These calculated values have been blurred a little, so none is exact

monoclinic HfO2 in P21/c, Ba on Hf's site next to Ta on Hf's site; approximate HSE06 (remark: the host may rearrange around Ba_Hf–Ta_Hf(+1)); transition level below conduction band (+1/-1) 4.25 eV
wurtzite AlN in P63mc, Hf on Al's site next to Ti on Al's site; approximate HSE06; binding energy (positive if they attract) (between neutral defects) 1.09 eV
wurtzite GaN, pair made of a cadmium-on-gallium substitution and an indium-on-gallium substitution; approximate HSE06; transition level above valence band (+1/0) 0.28 eV
beta-Si₃N₄, pair made of an aluminum-on-silicon substitution and a magnesium-on-silicon substitution; approximate HSE06; transition level above valence band (0/-1) 0.45 eV
CuAu-I ordered In₀.₅Ga₀.₅As in P-4m2, #115, pair made of a silicon-on-indium substitution and a hydrogen interstitial, compositionally ordered alloy; approximate HSE06; binding energy (positive if they attract) (Si_In(+1) + H_i(+1) → Si_In–H_i(+2)) -0.48 eV
ordered Hf₀.₅Zr₀.₅O₂ in Pc, #7, pair made of a lanthanum-on-zirconium substitution and an yttrium-on-zirconium substitution, compositionally ordered alloy; approximate HSE06; binding energy (positive if they attract) (La_Zr(-1) + Y_Zr(-1) → La_Zr–Y_Zr(-2)) -0.49 eV
c-BN, pair made of a missing nitrogen atom and a hydrogen interstitial; approximate HSE06 (remark: the atom fills the vacancy; v_N–H_i can rearrange into a lower defect); transition level above valence band (+2/+1) 3.27 eV
α-Al₂O₃, pair made of a carbon-on-aluminum substitution and a missing aluminum atom; approximate HSE06 (remark: C_Al–v_Al(-5) may not be converged; the host may rearrange around C_Al(-2); v_Al can rearrange into a lower defect); binding energy (positive if they attract) (C_Al(-2) + v_Al(-3) → C_Al–v_Al(-5)) -1.1 eV
wurtzite BeO, interstitial zinc (Znᵢ) diffusion, doubly positive; approximate r2SCAN; migration barrier (within the (0 0 1) plane) 1.22 eV
InGaZnO4 in P2/m, N on O's site next to a vacancy of In, an ordered alloy; approximate HSE06; transition level above valence band (0/-3) 1.92 eV
alpha-quartz SiO2 in P3221, B on Si's site next to B on Si's site; approximate HSE06 (remark: the host may rearrange around B_Si–B_Si(0)); transition level above valence band (0/-1) 2.83 eV
4H-SiC, pair made of a magnesium-on-silicon substitution and a sulfur-on-carbon substitution; approximate HSE06 (remark: at or just beyond a band edge in HSE06); transition level above valence band (+2/+1) 0.37 eV